Estimated by a model fitted to DFT

cubic Laves phase YNi₂(111)/fcc lead(110) interface
functional: surrogate r2SCAN+rVV10
work of separation: 2.3 J/m2

pyrochlore gadolinium titanate (100)/monoclinic bismuth vanadate (010) interface
functional: surrogate r2SCAN+rVV10
work of separation: 1.3 J/m2

orthorhombic perovskite SRO(010)/rhombohedral LaCuO₃(01-12) interface
functional: surrogate r2SCAN+rVV10
work of separation: 3.5 J/m2

cubic LaRh₂(111)/cubic scandium monoselenide (100) interface
functional: surrogate r2SCAN+rVV10
work of separation: 1.5 J/m2

orthorhombic molybdenum diphosphide (111)/cubic silicon(111) interface
functional: surrogate r2SCAN+rVV10
remark: this method failed a lab check: work of separation
work of separation: 2.3 J/m2

cubic lanthanum monoselenide (100)/cubic cadmium telluride (100) interface
functional: surrogate r2SCAN+rVV10
remark: this method failed a lab check: work of separation
work of separation: 0.9 J/m2

fcc gold(100)/rhombohedral LaCuO₂(01-12) interface
functional: surrogate r2SCAN+rVV10
remark: this method failed a lab check: work of separation
work of separation: 1.1 J/m2

indium(101)/Si-terminated caesium chloride-structured ruthenium monosilicide (111)
functional: surrogate r2SCAN+rVV10
remark: this method has passed no lab check, and failed one on pairs that react
work of separation: 1.6 J/m2

tetragonal tin dioxide (101)/palmierite-type barium orthovanadate (0001) interface
functional: surrogate r2SCAN+rVV10
work of separation: 0.8 J/m2

P63/mmc CuS(0001) on P6/mmm LaCu2(10-10)
functional: surrogate r2SCAN+rVV10
work of separation: 3.5 J/m2

cubic LaPt₂(110)/cubic Mo₃Ga(110) interface
functional: surrogate r2SCAN+rVV10
work of separation: 3.9 J/m2

Fm-3m Co(100) on P-3c1 Mg4Nb2O9(0001)
functional: surrogate r2SCAN+rVV10
remark: this method failed a lab check: work of separation
work of separation: 0.5 J/m2

orthorhombic zirconium monosilicide (001)/rhombohedral Bi₂GeTe₄(0001) interface
functional: surrogate r2SCAN+rVV10
remark: this method failed a lab check: work of separation
work of separation: 0.9 J/m2

Im-3m Cr(111) on P42/mnm MoO2(001)
functional: surrogate r2SCAN+rVV10
work of separation: 3.3 J/m2

cubic dititanium carbide (111)/MAX-phase V₂GaC(0001) interface
functional: surrogate r2SCAN+rVV10
work of separation: 6.2 J/m2

I4/mcm V5Si3(101) on Cmcm CaTi2O4(010)
functional: surrogate r2SCAN+rVV10
work of separation: 2.4 J/m2

cubic ZrMo₂(110)/orthorhombic Ti₆Ge₅(010) interface
functional: surrogate r2SCAN+rVV10
work of separation: 4.7 J/m2

P63/mcm Ti5Si3(0001) on Fm-3m Cs2TeBr6(111)
functional: surrogate r2SCAN+rVV10
remark: this method failed a lab check: work of separation
work of separation: 1.5 J/m2